La2FeCu [Pmc21] | ML-r²SCAN | K: 44 GPa
triclinic B$_2$P$_2$H$_{10}$ [P1] | ML-r²SCAN+rVV10 | max. phononic bandgap width: 1058 cm-1
cubic CrMn$_2$ [Fd$\bar{3}$m] | ML-r²SCAN | reflectivity for light of wavelength 450 nm: 50.6 %
hexagonal Pd$_7$NiC$_8$S$_8$N$_8$ [P6$_3$mc] | ML-r²SCAN | highest transverse thin-film piezoelectric coefficient e$_{31}$,f: 0.067 C m⁻²
rhombohedral FeCoO$_3$ [R$\bar{3}$] | ML-r²SCAN+U | E(lowest non-FM order) − E(FM): -85 meV per magnetic atom
tetragonal Sr$_3$Si$_2$Ge$_2$Au$_4$ [P4/mmm] | ML-r²SCAN | square root of the mean-square Fermi velocity: 6.51 ×10⁵ m/s
Ni5VB3 [P63/mcm] | ML-r²SCAN | spin polarization of the current: -2 %
trigonal BeMg$_4$Se$_5$ [P3m1] | ML-r²SCAN+rVV10 and r²SCAN | infrared intensity I$_{IR}$ of the strongest IR-active phonon: 1099 km/mol
tetragonal calcium metasilicate [I4$_1$/a], Si monovacancy ($\mathrm{V_{Si}}$), in the growth that favours it most | ML-r²SCAN with HSE06 band edges (remark: further charges may be stable) | formation energy at the VBM for charge state +1: 3.82 eV
hexagonal PtHoAs [P6$_3$/mmc] | ML-r²SCAN (remark: 4f levels left out) | estimated band gap with SOC: 0.00 eV
rhombohedral LuLiS$_2$ [R$\bar{3}$m] | ML-r²SCAN | total infrared absorption intensity: 2105 km/mol
monoclinic NO$_2$VF$_6$ [C2/m] | ML-r²SCAN with spin–orbit coupling | spin-splitting energy ΔE (CB): 0.0 meV